Surrogate-model predictions

We ran surrogate HSE06 on a nearest-neighbor pair of a vacant O site and substitutional Ag on the Zr sublattice in Hf0.5Zr0.5O2 in hafnia's polar orthorhombic form, with Hf and Zr in alternate (001) planes and found that its energy lowering upon pairing, Ag_Zr(-3) + v_O(-1) → Ag_Zr–v_O(-4) is 0.68 eV. When one Pt atom in place of a host Ge atom in the first coordination shell of Sn occupying one Si site in zinc-blende SiGe (an ordered alloy) is calculated with surrogate HSE06, the fixed-charge binding energy (q = -1) is 0.28 eV.